A fitted model's guesses for known or invented materials (not simulated directly)

We ran ML-r2SCAN meta-GGA on InZnCa [#8] and found that its plasma frequency is 3.78 eV.
We ran ML-r2SCAN meta-GGA on Ga3NiMg3B2 [#189] and found that its plasma frequency is 4.88 eV.
When Ta3WB2 [#42] is calculated with ML-r2SCAN meta-GGA, the plasma frequency is 4.63 eV.
We ran ML-r2SCAN meta-GGA on Rh2Mn4As3 [#38] and found that its plasma frequency is 2.41 eV.
We ran ML-r2SCAN meta-GGA on TiRh2Ni [C2/m] and found that its plasma frequency is 4.25 eV.
We ran ML-r2SCAN meta-GGA on ScB2MoRuW [#156] and found that its plasma frequency is 3.61 eV.
When In6OBr2 [C2/m] is calculated with ML-r2SCAN meta-GGA, the plasma frequency is 2.84 eV.
When Pd6Zn3Yb2Ca4 [#51] is calculated with ML-r2SCAN meta-GGA, the plasma frequency is 2.89 eV.
When Pd2RhLa4 [#189] is calculated with ML-r2SCAN meta-GGA, the plasma frequency is 2.67 eV.
We ran ML-r2SCAN meta-GGA on Mg3B20Ru5W2 [#55] and found that its plasma frequency is 2.20 eV.
We ran ML-r2SCAN meta-GGA on ZrZn3Al2 [P4/mmm] and found that its plasma frequency is 5.13 eV.
We ran ML-r2SCAN meta-GGA on Sc6Os2O [P-3m1] and found that its plasma frequency is 2.17 eV.
When PdCu4 [#87] is calculated with ML-r2SCAN meta-GGA, the plasma frequency is 7.18 eV.
When Ti3Hf6Ca8As16P2 [#6] is calculated with ML-r2SCAN meta-GGA, the plasma frequency is 2.10 eV.
When ZnPt2La7 [#127] is calculated with ML-r2SCAN meta-GGA, the plasma frequency is 2.13 eV.
We ran ML-r2SCAN meta-GGA on Au5Al4 [I4/mmm] and found that its plasma frequency is 6.00 eV.